Approximate values: calculated results with some random noise added.

The value we adopt for the approximate PBE0 transition level above valence band (0/-1) of a La–La defect pair (La_Al–La_Al) in α-Al2O3 (R-3c, No. 167) is about 8.0 eV.
With exchange and correlation described by approximate HSE, the transition level above valence band (0/-1) for a vacancy–Te defect pair (Vac_In–Te_As) in CuAu-I ordered In0.5Ga0.5As (modeled as an ordered alloy) is about 0.2 eV.
Applied to a vacancy–F defect pair (Vac_O–F_O) in HfO2 (Pca21, No. 29), approximate PBE0 gives the transition level above valence band (-1/-3) as about 5.28 eV.
The approximate HSE number for the transition level above valence band (+1/0) of a F–Al defect pair (F_O–Al_Sn) in rutile SnO2 (P42/mnm, No. 136) is 0.1 eV.
We consider a Zn–As defect pair (Zn_Ga–As_N) in hexagonal GaN (remark: As_N–Zn_Ga(+3) can rearrange into a lower defect; As_N–Zn_Ga can rearrange into a lower defect), for which the approximate HSE transition level above valence band (+3/+1) is 0.3 eV.
Q: What is the approximate HSE transition level above valence band (+1/0) for Mg on In's site next to Zr on In's site in bixbyite In2O3 (Ia-3)? A: about 0.42 eV.
For a P-on-Si substitution (P_Si) in sinoite (Si2N2O) (remark: some electrons of P_Si(-3) may be the host's own), the transition level above valence band (-1/-3) expected from approximate r²SCAN is 5.20 eV.
If you need the transition level above valence band (+1/-1) for a Nb–Ba defect pair (Nb_Hf–Ba_Hf) in monoclinic HfO2 (P21/c, No. 14) (remark: the host may rearrange around Ba_Hf–Nb_Hf(+1)), approximate PBE0 gives 1.58 eV.
The table lists the approximate PBE0 transition level above valence band (0/-1) for a Ta–In defect pair (Ta_Hf–In_Hf) in baddeleyite-type HfO2 as about 5.4 eV.
According to approximate r²SCAN, the transition level above valence band (-3/-4) for a vacancy–Be defect pair (Vac_Ga–Be_Ga) in cubic GaSb (remark: at or just beyond a band edge in HSE06) equals about 0.5 eV.
The approximate HSE transition level above valence band (0/-1) for a C–Ge defect pair (C_i–Ge_Si) in c-Si is about 0.6 eV.
At the approximate HSE level, the transition level above valence band (0/-1) for a Zn–Mg defect pair (Zn_Al–Mg_Al) in wurtzite AlN (P63mc, No. 186) is about 0.8 eV.
System: an O–vacancy defect pair (O_i–Vac_Si) in beta-Si3N4 (P63/m, No. 176) (remark: v_Si–O_i(+2) can rearrange into a lower defect; v_Si–O_i(0) can rearrange into a lower defect; v_Si–O_i can rearrange into a lower defect); functional: approximate r²SCAN; transition level above valence band (+2/0): -0.20 eV.
Entry for a W–Si defect pair (W_Hf–Si_Hf) in ordered Hf0.5Zr0.5O2 (Pc, No. 7, modeled as an ordered alloy): approximate r²SCAN transition level above valence band (+3/+2) = about 0.04 eV.
In approximate PBE0, the transition level above valence band (-1/-3) associated with a F–Sn defect pair (F_i–Sn_Hf) in monoclinic HfO2 (remark: Sn_Hf–F_i can rearrange into a lower defect) is 4.52 eV.
The approximate r²SCAN number for the transition level above valence band (0/-1) of B on N's site next to O on N's site in h-BN (P63/mmc) is about 3.73 eV.
What does approximate HSE give for the transition level above valence band (+2/+1) of a N–Ga defect pair (N_O–Ga_Mg) in rock-salt MgO? about 0.54 eV.
For a F–S defect pair (F_i–S_O) in monoclinic HfO2 (P21/c, No. 14) (remark: S_O–F_i(+5) can rearrange into a lower defect; the host may rearrange around S_O–F_i(+5); S_O–F_i(+5) may not be converged; S_O–F_i(+3) can rearrange into a lower defect; S_O–F_i can rearrange into a lower defect; the host may rearrange around S_O–F_i(+3)), the transition level above valence band (+5/+3) at the approximate HSE level of theory is 1.20 eV.
